Estimated by a model fitted to DFT

wurtzite AlN, Nb_Al substitutional defect as a nearest neighbour of a single N interstitial / estimated HSE06 / complex binding energy with E_F at the conduction band's bottom 1.44 eV
monoclinic HfO2, N_O-N_i complex / ML-estimated HSE06 (remark: shallow levels aren't counted) / +1/0 thermodynamic level (from VBM) 2.42 eV
zinc-blende GaSb (F-43m), W at a Ga site beside a C atom occupying a Sb site / ML-estimated HSE06 / fixed-charge binding energy (q = 0) 0.4 eV
β-Ga2O3 (C2/m), Ag on Ga's site next to interstitial H / estimated HSE06 / binding energy (attraction positive) for Ag_Ga(+1) + H_i(+1) → Ag_Ga–H_i(+2) 0.12 eV
SiC (P63mc), diffusing N interstitials carrying total charge +3, 4H / ML-predicted r2SCAN / kinetic barrier to long-range diffusion 1.49 eV
zinc-blende GaAs, nearest-neighbor pair of Ti substituting for Ga and S on the As site / estimated HSE06 (remark: shallow levels aren't counted) / transition level for +2/+1 relative to the VBM 0.12 eV
Si2N2O (Cmc21), Ca replacing a Si atom next to Ga in place of one O atom / ML-HSE06 (remark: shallow levels aren't counted) / location of ε(0/-1) above the valence band edge 2.76 eV
bcc Nb, vacancy-assisted La on Nb sites (with V_Nb) / ML-estimated r2SCAN / migration barrier 1.28 eV
rock-salt MgO, Cu_Mg substitution next to I in place of one O atom / ML-HSE06 (remark: shallow levels aren't counted) / transition level above valence band (0/-2) 6.44 eV
rutile SnO2 (P42/mnm), Zn at a site normally held by Sn directly beside Mg on the Sn sublattice / surrogate HSE06 / pair binding energy at total charge -2 0.85 eV
wurtzite ZnO (P63mc), C replacing a Zn atom paired with Y at a Zn site / surrogate HSE06 (remark: shallow levels aren't counted) / transition level above valence band (+3/+1) 1.69 eV
fluorite CaF2, complex of zinc on the calcium site and a F_i interstitial / ML-estimated HSE06 (remark: shallow levels aren't counted) / energy of the -1/-3 transition above the valence band top 8.58 eV
m-ZrO2, Si occupying one O site with Ba substituting for Zr as its nearest neighbour / estimated HSE06 (remark: shallow levels aren't counted) / 0/-2 charge-state transition energy above the VBM 3.44 eV
diamond cubic Si (Fd-3m, no. 227), oxygen on a lattice site complexed with vanadium on a lattice site / surrogate HSE06 / pairing energy (> 0 is attractive) for O_Si^{+1} + vanadium_Si^{0} -> (O_Si–vanadium_Si)^{+1} 1.8 eV
TaN (P-6m2), Ga migration by the vacancy mechanism, WC-type, on N's site, paired with a vacancy of N / estimated r2SCAN / kinetic barrier to long-range diffusion 5.03 eV
rhombohedral LaAlO3, Co(i) carrying total charge +1 / ML-estimated r2SCAN / migration energy 2.19 eV